SrLa4Sc3Ga2Sn6Ir8 (No. 38) | ML-r2SCAN | magnetisation 0.021 T
NaCu3O2 (R-3m) | ML-r2SCAN+U | Debye temperature of the mean phonon frequency 512 K
Sc2Cr3Te12 (No. 2) | ML-r2SCAN | largest atomic moment 3.15 μB
La2Ca3AuGe2 (No. 156) | ML-r2SCAN | interband ε2 (1.5 eV) 17.0
ordered Sr0.75Ca0.25Te (No. 123), at 300 K | ML-r2SCAN+rVV10 | median free path (heat carriers) 32.3 nm
Zr3PdPtIn3 (No. 174) | ML-r2SCAN | interband ε2 (0.75 eV) 41.8
MgCrAgF6 (No. 163) | ML-r2SCAN+U and HSE06 | reflectance below the gap 0.0407
Au6O7F5 (No. 5) | ML-HSE06 | estimated least direct gap 1.74 eV
ScNbO4 (No. 12) | ML-HSE06 | estimated least direct gap 5.08 eV
TiCoRh2 (P4/mmm) | ML-r2SCAN | daylight through a 10 nm film 8.9 %
Sc5Co4Sn (No. 123) | ML-r2SCAN | reflectance (650 nm) 47.0 %
Pt2IrSb (No. 123) | ML-r2SCAN | resistivity times mean free path 18.6 ×10⁻¹⁶ Ω m²
Na3Li2IO6 (No. 12) | ML-r2SCAN shifted to the HSE06 gap | estimated onset above band gap 0.662 eV
C5H5Rb (No. 62) | ML-r2SCAN+rVV10 | mean phonon frequency 1110 cm-1
Ba2PdAl7 (No. 115) | ML-r2SCAN | daylight through a 10 nm film 19.3 %
ZnFe2(SbO3)2(OH)2 (C2/m) | ML-r2SCAN+U | estimated least direct gap 2.03 eV